Estimated by a model fitted to DFT

* monoclinic hafnium oxide (space group P2₁/c), beryllium substituting for hafnium next to a native oxygen interstitial: ML-predicted HSE06 (remark: shallow levels aren't counted) (−/0) charge transition level above the VBM 1.87 eV
* 4H-silicon carbide (space group P6₃mc), boron substituting for carbon next to selenium substituting for silicon: ML-HSE06 (remark: shallow levels aren't counted) (−/0) charge transition level above the VBM 2.79 eV
* α-Al2O3 (space group R-3c), Lu on Al's site next to a vacancy of Al: estimated HSE06 (remark: shallow levels aren't counted) (2−/−) charge transition level above the VBM 1.89 eV